Compound & Symmetry & Functional & Result \\
\hline
monoclinic W7 Zn3 & C2/m & ML-DFT-r2SCAN & Poisson's ratio 0.302 \\
Y2Zn17N3 & R-3m & ML-DFT-r2SCAN & Poisson's ratio 0.265 \\
triclinic MgCoCl₄·8H₂O & P1̄ & ML-DFT-r2SCAN & highest infrared intensity among the vibrational modes 5226 km/mol \\
monoclinic Fe1 In1 Mg6 Na2 & Cm & ML-r2SCAN+U & electronic density of states N(E_F) with SO coupling 0.376 per eV per atom \\